Surrogate-model predictions

| crystal | symmetry | case | method | remark | result |
|---|---|---|---|---|---|
| BeO | P63mc | P migration by the interstitial mechanism, wurtzite, charge -1 | ML-estimated DFT-HSE06 | - | migration barrier 1.5 eV |
| monoclinic HfO2 | - | vacancy-Mn pair (V_{O}–Mn_{Hf}) | surrogate DFT-HSE06 | shallow levels aren't counted | transition level above valence band (+3/+2) 0.56 eV |
| diamond cubic Si | Fd-3m, cubic | Si-Ni pair (Si_{i}–Ni_{i}) | surrogate DFT-HSE06 | shallow levels aren't counted | transition level above valence band (+2/0) 0.49 eV |
| beta-Ga2O3 | C2/m | Sn on Ga's site next to W on Ga's site | estimated DFT-HSE06 | shallow levels aren't counted | transition level above valence band (+3/+2) 2.05 eV |
| alpha-Al2O3 | R-3c, rhombohedral | vacancy-Sn pair (V_{Al}–Sn_{Al}) | ML-estimated DFT-HSE06 | - | binding energy (positive if they attract) (Sn_Al(+1) + v_Al(-1) → Sn_Al–v_Al(0)) 1.19 eV |
| beta-Si3N4 | P63/m | As on N's site next to C on Si's site | estimated DFT-HSE06 | - | binding energy (positive if they attract) (As_N(0) + C_Si(-2) → As_N–C_Si(-2)) 2.6 eV |
| ordered Hf0.5Zr0.5O2 | Pc, monoclinic | Zn-P pair (Zn_{Zr}–P_{Hf}), an ordered alloy | ML-estimated DFT-HSE06 | - | binding energy (positive if they attract) (between neutral defects) 4.21 eV |
| SiC | P63mc | Sc migration by the interstitial mechanism, 4H, charge +1 | ML-DFT-r2SCAN | - | migration barrier 2.64 eV |
| zinc blende InP | F-43m, cubic | vanadium in an interstitial position neighboring Cu in an interstitial position | surrogate DFT-HSE06 | - | binding energy (positive if they attract) (between neutral defects) 0.41 eV |
| cuprite Cu2O | - | diffusion of interstitial Mn, q=+2 | ML-DFT-r2SCAN | - | migration barrier 0.44 eV |
| zinc blende Si0.5Ge0.5 | - | P-Be pair (P_{Si}–Be_{Si}), an ordered alloy | estimated DFT-HSE06 | - | binding energy (positive if they attract) (Fermi level at the conduction band's bottom) 0.58 eV |
| ZnTe | F-43m | Zn on Te's site next to interstitial N | estimated DFT-HSE06 | - | binding energy (positive if they attract) (between neutral defects) 2.83 eV |
| C | Fd-3m, cubic | Ni-Al pair (Ni_{i}–Al_{C}) | estimated DFT-HSE06 | - | binding energy (positive if they attract) (Fermi level at the valence band's top) 1.87 eV |
| InGaZnO4 | P2/m | Al on Zn's site next to Fe on Ga's site, an ordered alloy | estimated DFT-HSE06 | - | binding energy (positive if they attract) (Fermi level at the conduction band's bottom) 0.49 eV |
| diamond-cubic Ge | - | H-C pair (H_{i}–C_{i}) | surrogate DFT-HSE06 | - | binding energy (positive if they attract) (C_i(-1) + H_i(+1) → C_i–H_i(0)) 2.3 eV |
| wurtzite AlN | P63mc | Ca on Al's site next to Na on Al's site | ML-DFT-HSE06 | shallow levels aren't counted | transition level above valence band (+1/0) 0.55 eV |
| rutile TiO2 | P42/mnm | Cl on O's site next to interstitial Cu | ML-predicted DFT-HSE06 | - | binding energy (positive if they attract) (Cl_O(+1) + Cu_i(+1) → Cl_O–Cu_i(+2)) 0.1 eV |
| zinc blende GaSb | - | diffusion of interstitial Pt, q=0 | estimated DFT-HSE06 | - | migration barrier 0.48 eV |
| rhombohedral LaAlO3 | - | diffusion of interstitial S, q=+2 | surrogate DFT-HSE06 | - | migration barrier 1.66 eV |
| cubic Y2O3 | - | Al-Ag pair (Al_{Y}–Ag_{Y}) | estimated DFT-HSE06 | - | binding energy (positive if they attract) (between neutral defects) 1.01 eV |
| wurtzite GaN | - | C-B pair (C_{i}–B_{Ga}) | ML-predicted DFT-HSE06 | - | binding energy (positive if they attract) (B_Ga(0) + C_i(-1) → B_Ga–C_i(-1)) 1.58 eV |
| zinc-blende GaAs | F-43m | Sn on Ga's site next to Y on Ga's site | estimated DFT-HSE06 | - | binding energy (positive if they attract) (Fermi level at the valence band's top) -0.01 eV |
| zinc blende ZnSe | - | diffusion of interstitial Ru, q=0 | ML-DFT-r2SCAN | - | migration barrier 0.94 eV |
| zircon-type ZrSiO4 | - | diffusion of interstitial Ba, q=+2 | ML-predicted DFT-r2SCAN | - | migration barrier 0.47 eV |
| zinc-blende CdTe | F-43m | I on Te's site next to P on Te's site | ML-estimated DFT-HSE06 | - | binding energy (positive if they attract) (between neutral defects) 1.89 eV |
| bixbyite In2O3 | Ia-3, cubic | S-Mg pair (S_{O}–Mg_{In}) | surrogate DFT-HSE06 | shallow levels aren't counted | transition level above valence band (+5/+3) 1.1 eV |
| hexagonal La2O3 | - | diffusion of interstitial Ag, q=0 | estimated DFT-r2SCAN | - | migration barrier 0.74 eV |